Properties predicted by machine learning for possibly hypothetical materials

Q: What does ML-r²SCAN+rVV10 give for a bilayer of TaPd2S2 (remark: this method failed a lab check)?
A: The work of separation is 0.409 J/m².